Surrogate-model predictions

Ru(0001)/Si-terminated RuSi(111) stack | ML-predicted r2SCAN+rVV10 (remark: this method has passed no lab check, and failed one on pairs that react) | interfacial work of separation 4.63 J/m2